Near room temperature, the ML-estimated atomic volume of Cs₀.₉₅Rb₀.₀₅MnC₃N₃ is 18.40 Å³. The room-temperature ML-estimated volume per atom of the copper manganese fluoride Cu₀.₂₅Mn₀.₇₅F₂ is 12.3 Å³.